Estimates, from a fitted model

For each compound: ML-estimated refractive index n; ML-estimated incompressibility [GPa]; ML-estimated heat conductivity [W/(m K)]; ML-estimated enthalpy of formation [eV/atom]; ML-estimated static dielectric constant
Si$_{6}$Cl$_{2}$F$_{3}$ | 2.37, 22.7, 3.22, -1.24, 9
Sb$_{2}$Pb$_{2}$S$_{5}$ | 3.61, 32.8, 0.82, -0.39, 80
S0.98Se0.02O3 | 1.54, 11.9, 2.59, -1.19, 5.0
SmBa$_{6}$AlS$_{5}$Se$_{4}$ | 2.33, 44.9, 0.68, -2.24, 14
LaDyGa$_{2}$O$_{6}$ | 2.02, 165, 3.50, -3.09, 19
Sr$_{0.95}$Sn$_{0.05}$F$_{2}$ | 1.45, 70, 4.05, -4.13, 7.1
LiHgOF | 1.85, 63, 2.05, -1.63, 9
MgGeP$_{2}$ (magnesium germanium diphosphide) | 2.95, 71, 21.5, -0.41, 11
LiFeI$_{4}$ | 2.25, 16.0, 0.92, -0.68, 7.6
Cs4ZnCo2F12 | 1.52, 32.3, 1.05, -2.68, 6.3
MnCs$_2$H$_4$S$_2$O$_{10}$ | 1.55, 25.2, 1.05, -1.69, 6.3
Rb2MgAlF7 | 1.41, 57, 2.11, -3.66, 6.1
Zr$_{0.23}$Ti$_{0.77}$PbO$_{3}$ | 2.49, 77, 1.60, -2.56, 140
Ba$_{0.25}$Mg$_{0.75}$O | 1.83, 115, 4.45, -3.01, 13
CaSr$_{3}$ZnF$_{10}$ | 1.45, 73, 1.68, -3.90, 9
BaLaScO$_{4}$ | 2.06, 118, 2.13, -3.66, 25